Surrogate-model predictions

Within surrogate HSE06, a Nb-on-Hf substitution next to C at an interstitial site ($\mathrm{Nb_{Hf}}$–$\mathrm{C_{i}}$) in hafnium dioxide (HfO$_{2}$) (space group #29) is found to have a binding energy (positive if they attract) (Nb_Hf(-1) + C_i(-2) → Nb_Hf–C_i(-3)) of 0.54 eV.
Within ML-estimated HSE06, an Ag-on-Zr substitution next to H at an interstitial site ($\mathrm{Ag_{Zr}}$–$\mathrm{H_{i}}$) in ordered Hf$_{0.5}$Zr$_{0.5}$O$_{2}$ (space group #7) (compositionally ordered alloy) is found to have a binding energy (positive if they attract) (Ag_Zr(-1) + H_i(+1) → Ag_Zr–H_i(0)) of 0.77 eV.
Within surrogate HSE06, a Mg-on-C substitution next to a Ti-on-Si substitution ($\mathrm{Mg_{C}}$–$\mathrm{Ti_{Si}}$) in 4H-carborundum is found to have a binding energy (positive if they attract) (Mg_C(-1) + Ti_Si(0) → Mg_C–Ti_Si(-1)) of 0.94 eV.
A F-on-N substitution next to a Ta-on-B substitution ($\mathrm{F_{N}}$–$\mathrm{Ta_{B}}$) in cubic boron nitride was studied in estimated HSE06, where its binding energy (positive if they attract) (F_N(0) + Ta_B(-1) → F_N–Ta_B(-1)) equals 3.9 eV.
A Ge-on-Ga substitution next to a Na-on-Ga substitution ($\mathrm{Ge_{Ga}}$–$\mathrm{Na_{Ga}}$) in indium gallium zinc oxide (InGaZnO$_{4}$) (space group #10) (compositionally ordered alloy) was studied in ML-HSE06, where its binding energy (positive if they attract) (Fermi level at mid-gap) equals 0.86 eV.
A Re-on-Al substitution next to H at an interstitial site ($\mathrm{Re_{Al}}$–$\mathrm{H_{i}}$) in wurtzite aluminium nitride was studied in estimated HSE06, where its binding energy (positive if they attract) (Re_Al(+1) + H_i(+1) → Re_Al–H_i(+2)) equals -0.12 eV.
Within ML-HSE06, a Sr-on-Cd substitution next to the Te vacancy ($\mathrm{Sr_{Cd}}$–$\mathrm{V_{Te}}$) in zincblende cadmium(II) telluride is found to have a binding energy (positive if they attract) (Sr_Cd(0) + v_Te(+2) → Sr_Cd–v_Te(+2)) of 0.31 eV.
A W-on-In substitution next to vanadium at an interstitial site in zincblende indium(III) phosphide was studied in ML-estimated HSE06, where its binding energy (positive if they attract) (W_In(+1) + vanadium_i(+1) → W_In–vanadium_i(+2)) equals 0.47 eV.
H at an interstitial site next to N at an interstitial site ($\mathrm{H_{i}}$–$\mathrm{N_{i}}$) in 2H-tungsten disulphide (space group #194) was studied in ML-predicted HSE06, where its binding energy (positive if they attract) (between neutral defects) equals 2.69 eV.
Within ML-estimated HSE06, the Al vacancy next to the Al vacancy ($\mathrm{V_{Al}}$–$\mathrm{V_{Al}}$) in alpha-aluminium oxide (space group #167) is found to have a binding energy (positive if they attract) (v_Al(-3) + v_Al(-2) → v_Al–v_Al(-5)) of -1.08 eV.
Within estimated HSE06, C on O's site next to La on In's site in bixbyite In2O3 (space group Ia-3) is found to have a binding energy (positive if they attract) (C_O(+4) + La_In(0) → C_O–La_In(+4)) of -0.02 eV.
In on Ga's site next to Li on Ga's site in beta-Ga2O3 (space group C2/m) was studied in estimated HSE06, where its binding energy (positive if they attract) (In_Ga(0) + Li_Ga(-2) → In_Ga–Li_Ga(-2)) equals 0.04 eV.
Within ML-HSE06, a Cd-on-Zn substitution next to a F-on-O substitution ($\mathrm{Cd_{Zn}}$–$\mathrm{F_{O}}$) in wurtzite zinc(II) oxide (space group #186) is found to have a binding energy (positive if they attract) (between neutral defects) of 0.14 eV.
Within ML-HSE06, As on Ge's site next to interstitial C in diamond-cubic Ge (space group Fd-3m) is found to have a binding energy (positive if they attract) (As_Ge(+1) + C_i(0) → As_Ge–C_i(+1)) of 0.34 eV.
Within ML-estimated HSE06, a Ti-on-Mg substitution next to an Y-on-Mg substitution ($\mathrm{Ti_{Mg}}$–$\mathrm{Y_{Mg}}$) in rocksalt magnesia is found to have a binding energy (positive if they attract) (Ti_Mg(+1) + Y_Mg(+1) → Ti_Mg–Y_Mg(+2)) of -0.36 eV.
A P-on-N substitution next to an Y-on-Si substitution ($\mathrm{P_{N}}$–$\mathrm{Y_{Si}}$) in beta-trisilicon tetranitride (space group #176) was studied in ML-estimated HSE06, where its binding energy (positive if they attract) (P_N(+1) + Y_Si(-1) → P_N–Y_Si(0)) equals 1.12 eV.
Li at an interstitial site next to a native O interstitial ($\mathrm{Li_{i}}$–$\mathrm{O_{i}}$) in α-quartz silicon dioxide was studied in surrogate HSE06, where its binding energy (positive if they attract) (between neutral defects) equals 4.97 eV.
Within ML-estimated HSE06, Hf on Y's site next to P on O's site in cubic Y2O3 (space group Ia-3) is found to have a binding energy (positive if they attract) (Hf_Y(+1) + P_O(+3) → Hf_Y–P_O(+4)) of -0.33 eV.
Cu on Ga's site next to Mg on Ga's site in zinc-blende GaAs (space group F-43m) was studied in ML-estimated HSE06, where its binding energy (positive if they attract) (Cu_Ga(0) + Mg_Ga(-1) → Cu_Ga–Mg_Ga(-1)) equals 0.07 eV.
An As-on-O substitution next to a Cl-on-O substitution ($\mathrm{As_{O}}$–$\mathrm{Cl_{O}}$) in baddeleyite (zirconium oxide) was studied in ML-predicted HSE06, where its binding energy (positive if they attract) (As_O(+2) + Cl_O(+1) → As_O–Cl_O(+3)) equals 0.36 eV.
Co at an interstitial site next to vanadium at an interstitial site in c-elemental silicon was studied in ML-predicted HSE06, where its binding energy (positive if they attract) (Co_i(+1) + vanadium_i(0) → Co_i–vanadium_i(+1)) equals 0.59 eV.
Within estimated HSE06, a Nb-on-Sn substitution next to a S-on-O substitution ($\mathrm{Nb_{Sn}}$–$\mathrm{S_{O}}$) in rutile stannic oxide is found to have a binding energy (positive if they attract) (Nb_Sn(+1) + S_O(+4) → Nb_Sn–S_O(+5)) of -0.67 eV.
Within ML-estimated HSE06, a Mg-on-Be substitution next to a Sc-on-Be substitution ($\mathrm{Mg_{Be}}$–$\mathrm{Sc_{Be}}$) in wurtzite beryllia (space group #186) is found to have a binding energy (positive if they attract) (Mg_Be(-2) + Sc_Be(-1) → Mg_Be–Sc_Be(-3)) of 0.7 eV.
Hf on Sr's site next to Sc on Sr's site in tetragonal SrTiO3 (space group I4/mcm) was studied in ML-predicted HSE06, where its binding energy (positive if they attract) (Hf_Sr(+1) + Sc_Sr(0) → Hf_Sr–Sc_Sr(+1)) equals -0.01 eV.
Within ML-HSE06, an Ag-on-Ge substitution next to F at an interstitial site ($\mathrm{Ag_{Ge}}$–$\mathrm{F_{i}}$) in alpha-quartz germanium oxide is found to have a binding energy (positive if they attract) (Fermi level at the conduction band's bottom) of -1.12 eV.
Within surrogate HSE06, O on C's site next to interstitial Cu in C (space group Fd-3m) is found to have a binding energy (positive if they attract) (between neutral defects) of 3.38 eV.
Within ML-predicted HSE06, an In-on-B substitution next to a Si-on-As substitution ($\mathrm{In_{B}}$–$\mathrm{Si_{As}}$) in c-boron monoarsenide is found to have a binding energy (positive if they attract) (Fermi level at the conduction band's bottom) of -0.03 eV.
Interstitial Cu next to interstitial vanadium (V, which isn't a vacancy) in 2H-MoS2 (space group P63/mmc) was studied in ML-predicted HSE06, where its binding energy (positive if they attract) (Cu_i(0) + vanadium_i(0) → Cu_i–vanadium_i(0)) equals 1.01 eV.
A B-on-Si substitution next to a Na-on-Si substitution ($\mathrm{B_{Si}}$–$\mathrm{Na_{Si}}$) in hafnium orthosilicate (HfSiO$_{4}$) (space group #141) was studied in surrogate HSE06, where its binding energy (positive if they attract) (B_Si(0) + Na_Si(+1) → B_Si–Na_Si(+1)) equals 1.52 eV.
A Ca-on-La substitution next to a P-on-La substitution ($\mathrm{Ca_{La}}$–$\mathrm{P_{La}}$) in A-lanthanum(III) oxide was studied in surrogate HSE06, where its binding energy (positive if they attract) (Ca_La(0) + P_La(+2) → Ca_La–P_La(+2)) equals 0.52 eV.
Within estimated HSE06, B on Si's site next to vanadium (V, which isn't a vacancy) on Si's site in zinc-blende SiGe (space group F-43m) (an ordered alloy) is found to have a binding energy (positive if they attract) (between neutral defects) of 0.44 eV.
Within ML-estimated HSE06, a Mn-on-Ga substitution next to Ni at an interstitial site ($\mathrm{Mn_{Ga}}$–$\mathrm{Ni_{i}}$) in hexagonal gallium(III) nitride is found to have a binding energy (positive if they attract) (Mn_Ga(+1) + Ni_i(+1) → Mn_Ga–Ni_i(+2)) of 0.57 eV.